Throughout this document, values are a machine-learned model's estimates of what the named functional would produce, not calculations or measurements. Some random noise has been added.

Here the relaxed work of separation (cost per unit area of detaching the film, with the impurity on the more favourable face) for a layer of K(110) on a substrate of C-ended ζ-Fe2N-type W2C(110) with an amount of Si equivalent to 2/3 ML sandwiched between them (remark: this method has passed no lab check, and failed one on pairs that react) is given by estimated r2SCAN+rVV10 as 1.38 J/m2.
For Pb(001) on B-ended NbB2(0001) (aluminium diboride structure) with 4.0 Cl atoms per square nanometre trapped beneath the film (remark: this method has passed no lab check, and failed one on pairs that react), the work of adhesion (energy per area to part the interface into relaxed surfaces, leaving the impurity where the energy is lower) at the estimated r2SCAN+rVV10 level of theory is about 1.2 J/m2.
If estimated r2SCAN+rVV10 is used for a film of W(110) on V-ended A15-type V3Si(001) with 8.0e14 atoms/cm² of Ti at the interface (remark: this method has passed no lab check, and failed one on pairs that react), the resulting separation energy per unit area (after relaxation, impurity kept on the side that minimizes the energy) is 5.7 J/m2.
According to estimated r2SCAN, the relaxed work of adhesion for a layer of Mo(110) on a substrate of Mo2C(101) (ζ-Fe2N structure) with 4.7e14 S atoms per square centimetre sandwiched between them (remark: not checked against measurements) equals about 1.7 J/m2.
Method: estimated r2SCAN+rVV10; property: relaxed separation energy per unit area; structure: the Sn(100)/Fe2P-type Pd2Si(10-11) junction incorporating a sheet density of 1.0e15 S atoms per cm² (remark: this method has passed no lab check, and failed one on pairs that react); value: 1.3 J/m2.
Our estimated r2SCAN estimate of the film-substrate work of separation (including relaxation, with the impurity remaining on the surface where it is more stable) for an overlayer of Ca(001) on aluminium diboride-type ScB2(10-11) with Mn at 2.00 monolayer coverage at the buried interface (remark: not checked against measurements) is 2.4 J/m².
If estimated r2SCAN+rVV10 is used for tetragonal zirconia-type ZrO2(101) coated with Ta(110), with C at an areal density of 10.3 nm^-2 at the boundary (remark: this method failed a lab check: a work of adhesion's change between two substrates), the resulting relaxed adhesion energy (work per area to split the interface, minimized over which surface keeps the impurity) is about 0.6 J/m².
The estimated r2SCAN result for the relaxed separation work (lower of the values for leaving the impurity on the film or on the substrate) of the Ni(111)-on-TaN-ended TaN(11-21) (ε-TaN structure) interface carrying 2.9 atoms/nm² of O (remark: not checked against measurements) is 2.3 J/m².
The entry for the In(101)/YF3(111) (β-YF3 structure) interface after the addition of B at 0.62 monolayer coverage (remark: not checked against measurements) records the estimated r2SCAN relaxed separation energy per unit area as 0.14 J/m².
The short answer is that the estimated r2SCAN+rVV10 relaxed work of separation for Bi(0001) bonded to V-ended aluminium diboride-type VB2(0001) with a sheet density of 1.4e15 B atoms per cm² in between (remark: this method has passed no lab check, and failed one on pairs that react) is 1.0 J/m2.
With the estimated r2SCAN+rVV10 functional, the relaxed separation work for an overlayer of Au(001) on HfSiO4(100) (zircon structure) with an amount of B equivalent to 3/4 ML at the buried interface (remark: this method failed a lab check: a work of adhesion's change between two substrates) works out to 1.3 J/m2.
The predicted work of separation for a layer of K(110) on a substrate of Si-ended La2SiO5(010) (X1 oxyorthosilicate structure) with an amount of N equivalent to 0.50 ML sandwiched between them (remark: this method failed a lab check: a work of adhesion's change between two substrates), using estimated r2SCAN+rVV10, is 1.3 J/m2.
For the relaxed work of separation (impurity left on the energetically preferred surface) of the Os(0001)/Ga2O3(100) (β-gallia structure) interface with 12.3 atoms/nm² of B (remark: not checked against measurements), estimated r2SCAN yields about 1.46 J/m2.
